1. GeP (C2/m), Fe at an interstitial site: an ML model of the study of a defect (r2SCAN+rVV10, against HSE06's band edges) (remark: further charges may be stable) defect formation energy at mid-gap under the most favorable growth conditions 2.51 eV